Approximate values: calculated results with some random noise added.

As for Se substituting for Si in the film (site 1, 2 Ti and 4 Si neighbors) of the amorphous Ti0.50Si0.50/Si contact (wide sample 2), the E_seg (bulk → site) with approximate HSE06+SOC comes out at -1.9 eV.
For the P-for-Si substitution at plane 5, site 1 (4-fold coordinated by Si) in a-Ti0.50Si0.50-on-Si contact sample 3, the approximate HSE06+SOC E_seg (bulk → site) is about -0.24 eV.
Approximate HSE06+SOC puts the E_seg (bulk → site) for boron replacing silicon at site 7, surrounded by 4 Ti, 2 Ge and 2 Si, in an amorphous Ti0.33(Si,Ge)0.67 film contacting Si0.5Ge0.5 (sample 4) at about -0.7 eV.
Approximate r2SCAN (VASP, relaxed) | B for Si in plane 3 (site 2, with 4 Si as neighbours) at a contact of amorphous Ti0.50Si0.50 on Si, sample 10 | E_seg (bulk → site) | about -0.42 eV
If approximate r2SCAN (Ansatz, on VASP's structure, k points: 4, spin orbit: False) is used for Sb for Si in plane 4 (site 1, with 4 Si as neighbours) at a contact of amorphous Mo0.33Si0.67 on Si, sample 2, the resulting E_seg (bulk → site) is about -0.6 eV.
[approximate r2SCAN (VASP, relaxed)] The E_seg (bulk → site) for S substituting for Si in the film (site 8, 5 Ti and 4 Si neighbors) of the amorphous Ti0.50Si0.50/Si contact (wide sample 10) is -1.3 eV.
Question: For the indium dopant replacing silicon at site 1 of plane 1, next to 3 Ti, 2 Ge and 1 Si atoms, at the interface between Si0.5Ge0.5 and amorphous Ti0.62(Si,Ge)0.38 (sample 3), what is the E_seg (bulk → site) in approximate r2SCAN (VASP, unrelaxed, k points: 2)? Answer: about -0.7 eV.
When the amorphous Ti0.33(Si,Ge)0.67 contact to Si0.5Ge0.5 with Ge replaced by As at film site 5 (neighbouring atoms 5 Ti, 1 Ge and 1 Si, sample 2) is treated with approximate HSE06 (VASP, unrelaxed, k points: 2), the E_seg (bulk → site) is -0.86 eV.
Within approximate HSE06 (Ansatz, unrelaxed, k points: 2), the E_seg (bulk → site) for Ga for Si in plane 2 (site 4, with 2 Co and 3 Si as neighbours) at a contact of amorphous Co0.50Si0.50 on Si, sample 1 comes to about -0.54 eV.
What does approximate r2SCAN (VASP, unrelaxed, k points: 2, spin: False) give for the E_seg (bulk → site) of the C-for-Si substitution in layer 1 of a-Co0.50Si0.50/Si interface sample 4 (site 3, NN: 3 Co + 2 Si)? 0.58 eV.
Density functional theory with approximate r2SCAN (VASP, unrelaxed) puts the E_seg (bulk → site) for Ga for Si in the film (site 1, with 2 Ti and 4 Si as neighbours) at a contact of amorphous Ti0.50Si0.50 on Si, sample 6 at about -0.8 eV.
The short answer is that the approximate r2SCAN (Ansatz, on VASP's structure) E_seg (bulk → site) for Se substituted for Ge in an amorphous Ti0.50(Si,Ge)0.50 contact layer on Si0.5Ge0.5 (wide sample 7, site 12, 4 Ti and 2 Ge neighbors) is -2.01 eV.
Approximate HSE06+SOC puts the E_seg (bulk → site) for the As-on-Si substitution with 4 Ti and 4 Si neighbours in the film of the a-Ti0.50Si0.50-on-Si contact (site 10, sample 6) at about -0.63 eV.
System: the As-on-Si substitution with 2 Ti and 4 Si neighbours in the film of the a-Ti0.50Si0.50-on-Si contact (site 1, sample 6); functional: approximate HSE06+SOC; E_seg (bulk → site): about -0.70 eV.
Within approximate r2SCAN (VASP, relaxed), the E_seg (bulk → site) for Sn for Si in plane 5 (site 4, with 4 Si as neighbours) at a contact of amorphous Ti0.33Si0.67 on Si, sample 4 comes to 0.07 eV.
The approximate r2SCAN (VASP, unrelaxed, k points: 4) data give the E_seg (bulk → site) for substitutional P on Ge site 3 of plane 3, with 3 Ge and 1 Si nearest neighbors, in sample 3 of an amorphous Ti0.33(Si,Ge)0.67 contact to Si0.5Ge0.5 as about -0.07 eV.
Going by approximate r2SCAN (VASP, unrelaxed, k points: 2), the E_seg (bulk → site) for the As-for-Si substitution at plane 4, site 1 (4-fold coordinated by Si) in a-Ti0.50Si0.50-on-Si contact sample 14 should be -0.05 eV.
Density functional theory with approximate r2SCAN (Ansatz, unrelaxed, k points: 4) puts the E_seg (bulk → site) for the C-for-Si substitution at plane 3, site 2 (4-fold coordinated by Si) in a-Ti0.50Si0.50-on-Si contact sample 26 at 0.1 eV.
